Machine-learning estimates, not calculations

4H-SiC, migration of the N interstitial, q=+3
functional: ML-estimated r²SCAN
migration barrier: 1.8 eV